A fitted model's guesses for possibly hypothetical materials (not simulated directly).

## Fe3Mn3Ni2Pt9 in Pm, #6
ML-DFT (r2SCAN) results
interband ε2 (5 eV): 6.5

## RuSc4Zn3 in P4/mmm, #123
ML-DFT (r2SCAN) results
interband ε2 (5 eV): 9

## Ca12Al5Ag15 in P-62m
ML-DFT (r2SCAN) results
interband ε2 (5 eV): 3.8

## NiAu8Ga6 in R-3
ML-DFT (r2SCAN) results
interband ε2 (5 eV): 4.9

## AlBa2Ga2Sr in P4/nmm, #129
ML-DFT (r2SCAN) results
interband ε2 (5 eV): 4.1

## Ba2Bi3InMn4 in P-4m2, #115
ML-r²SCAN+rVV10 results
interband ε2 (5 eV): 7.2

## Hf5CuIn4 in Pbam
ML-DFT (r2SCAN) results
interband ε2 (5 eV): 11

## CoCu3Pt4 in P4/mmm, #123
ML-DFT (r2SCAN) results
interband ε2 (5 eV): 5.3

## U2Co3Al in R-3m
ML-DFT (r2SCAN) results
interband ε2 (5 eV): 10

## Ca2Ni3Sn in R-3m, #166
ML-DFT (r2SCAN) results
interband ε2 (5 eV): 5.6

## Al8Sc in I4/mmm, #139
ML-DFT (r2SCAN) results
interband ε2 (5 eV): 3.8

## CNb4SiSn in Cmcm, #63
ML-DFT (r2SCAN) results
interband ε2 (5 eV): 11

## Ag8In4Ge in Pmm2
ML-DFT (r2SCAN) results
interband ε2 (5 eV): 3.3

## Y4Zr2Ag4Ge3Sb9Rh8 in R3m
ML-DFT (r2SCAN) results
interband ε2 (5 eV): 9

## AuLa2Sb4 in P-4m2, #115
ML-r²SCAN+rVV10 results
interband ε2 (5 eV): 7.9

## Ag5Mg2Nb3Ti3 in P1, #1
ML-DFT (r2SCAN) results
interband ε2 (5 eV): 6.6

## W5Ag4Pd in P4/mmm
ML-DFT (r2SCAN) results
interband ε2 (5 eV): 10

## MgLaBi2 in P4/mmm
ML-DFT (r2SCAN) results
interband ε2 (5 eV): 7.3

## Sc2Ta5V in Immm, #71
ML-DFT (r2SCAN) results
interband ε2 (5 eV): 12

## Hf4N10SSbTi3V4 in P1, #1
ML-DFT (r2SCAN) results
interband ε2 (5 eV): 7.4

## Al2Ga3MnTi3 in P-62m, #189
ML-DFT (r2SCAN) results
interband ε2 (5 eV): 13

## GeHfIn in I4/mmm, #139
ML-DFT (r2SCAN) results
interband ε2 (5 eV): 11

## Ga2OSc4 in P21/m, #11
ML-DFT (r2SCAN) results
interband ε2 (5 eV): 7.3

## Cu10Er4Ga10Os3Ti3 in P4/mbm, #127
ML-DFT (r2SCAN) results
interband ε2 (5 eV): 10

## Ag2Au2Ca in I4/mmm, #139
ML-DFT (r2SCAN) results
interband ε2 (5 eV): 4.9

## La2Pt4Zn3Ga in P-4m2
ML-DFT (r2SCAN) results
interband ε2 (5 eV): 6.6

## CoIrPtZn in F-43m, #216
ML-DFT (r2SCAN) results
interband ε2 (5 eV): 6.8

## S3SeSn3 in P21/m, #11
ML-r²SCAN+rVV10 results
interband ε2 (5 eV): 11

## Ca2Fe3Ge4Pd in P-4m2, #115
ML-DFT (r2SCAN) results
interband ε2 (5 eV): 7.7

## Ca2Ni3Sc2 in R-3m, #166
ML-DFT (r2SCAN) results
interband ε2 (5 eV): 5.2

## B2Be7Ca2Sc in Pmm2, #25
ML-DFT (r2SCAN) results
interband ε2 (5 eV): 5.8

## Sc5Ga4Pd in P4/mmm
ML-DFT (r2SCAN) results
interband ε2 (5 eV): 9